Estimates for ideal, clean interfaces

HfIr$_3$(111) [Pm$\bar{3}$m]/Ti$_8$C$_5$(0001) [R$\bar{3}$m] junction
functional: ML-estimated r²SCAN+rVV10
ideal work of separation: 5.61 J m-2

NiSi(001) [Pnma]/HfO$_2$(010) [Pbca] junction
functional: ML-estimated r²SCAN+rVV10
remark: this method failed a lab check: work of separation
ideal work of separation: 1.72 J m-2

Pt(111) [Fm$\bar{3}$m]/ZrB$_2$(11$\bar{2}$0) [P6/mmm] junction
functional: ML-estimated r²SCAN+rVV10
ideal work of separation: 5.25 J m-2

Ta$_3$B$_2$(110) [P4/mbm]/TaAs$_2$(10$\bar{1}$) [C2/m] junction
functional: ML-estimated r²SCAN+rVV10
ideal work of separation: 3.99 J m-2

P63/mcm Zr5Ge3(10-10) on Fd-3m ZrW2(100)
functional: ML-estimated r²SCAN+rVV10
ideal work of separation: 4.59 J m-2

P-3m1 SrMg2Sb2(0001) on R-3c GaF3(11-20)
functional: ML-estimated r²SCAN+rVV10
ideal work of separation: 0.95 J m-2

Ti$_5$Si$_4$(001) [P4$_1$2$_1$2]/BiPO$_4$(10$\bar{1}$0) [P3$_1$21] junction
functional: ML-estimated r²SCAN+rVV10
remark: this method failed a lab check: work of separation
ideal work of separation: 2.6 J m-2

Rh(100) [Fm$\bar{3}$m]/Y$_2$GeO$_5$(20$\bar{1}$) [C2/c] junction
functional: ML-estimated r²SCAN+rVV10
remark: this method failed a lab check: work of separation
ideal work of separation: 1.51 J m-2

LaTaO$_4$(001) [P2$_1$/c]/ZnSnO$_3$(11$\bar{2}$0) [R3c] junction
functional: ML-estimated r²SCAN+rVV10
ideal work of separation: 1.77 J m-2

CoSi$_2$(111) [Fm$\bar{3}$m]/C(111) [Fd$\bar{3}$m] junction
functional: ML-estimated r²SCAN+rVV10
remark: this method failed a lab check: work of separation
ideal work of separation: 4.78 J m-2

GeO$_2$(101) [P4$_2$/mnm]/C(111) [Fd$\bar{3}$m] junction
functional: ML-estimated r²SCAN+rVV10
ideal work of separation: 4.94 J m-2

ZrB$_2$(10$\bar{1}$1) [P6/mmm]/TmTl(111) [Pm$\bar{3}$m] junction
functional: ML-estimated r²SCAN+rVV10
ideal work of separation: 2.52 J m-2

SrTl(100) [Pm$\bar{3}$m]/CaHCl(001) [P4/nmm] junction
functional: ML-estimated r²SCAN+rVV10
remark: this method failed a lab check: work of separation
ideal work of separation: 0.27 J m-2

ZnO(11$\bar{2}$0) [P6$_3$mc]/Ba$_3$V$_2$O$_8$(01$\bar{1}$5) [R$\bar{3}$m] junction
functional: ML-estimated r²SCAN+rVV10
ideal work of separation: 0.86 J m-2

RuTe$_2$(110) [Pa$\bar{3}$]/CdTe(110) [F$\bar{4}$3m] junction
functional: ML-estimated r²SCAN+rVV10
ideal work of separation: 0.8 J m-2

TiN(100) [Fm$\bar{3}$m]/PtGe(001) [Pnma] junction
functional: ML-estimated r²SCAN+rVV10
ideal work of separation: 1.4 J m-2

TiSi$_2$(111) [Fddd]/MgF$_2$(110) [P4$_2$/mnm] junction
functional: ML-estimated r²SCAN+rVV10
remark: this method failed a lab check: work of separation
ideal work of separation: 0.29 J m-2

AgTcO$_4$(101) [I4$_1$/a]/BiVO$_4$(11$\bar{1}$) [C2/c] junction
functional: ML-estimated r²SCAN+rVV10
ideal work of separation: 0.99 J m-2

K(100) [Im$\bar{3}$m]/Ti$_5$Te$_4$(110) [I4/m] junction
functional: ML-estimated r²SCAN+rVV10
ideal work of separation: 0.48 J m-2

ScSi(010) [Cmcm]/Si$_3$Ge(112) [P$\bar{4}$m2] [diamond structure (110)] junction
functional: ML-estimated r²SCAN+rVV10
remark: this method failed a lab check: work of separation
ideal work of separation: 2.13 J m-2

Cmcm BaPd(111) on Fm-3m CoSi2(111)
functional: ML-estimated r²SCAN+rVV10
ideal work of separation: 1.92 J m-2

Cr$_5$B$_3$(001) [I4/mcm]/W(110) [Im$\bar{3}$m] junction
functional: ML-estimated r²SCAN+rVV10
ideal work of separation: 6.59 J m-2

TiSb$_2$(101) [I4/mcm]/BaWO$_4$(101) [I4$_1$/a] junction
functional: ML-estimated r²SCAN+rVV10
remark: this method failed a lab check: work of separation
ideal work of separation: 0.73 J m-2

ZrMo$_2$(100) [Fd$\bar{3}$m]/LaPt$_2$(110) [Fd$\bar{3}$m] junction
functional: ML-estimated r²SCAN+rVV10
ideal work of separation: 3.74 J m-2